- CdTe/Hg₀.₂₅Zn₀.₀₆₂₅Cd₀.₆₈₇₅Te heterojunction on a (001) CdTe substrate: ML-HSE06 + spin-orbit coupling (remark: this method failed a lab check) hole barrier from the first layer into the second layer -0.15 eV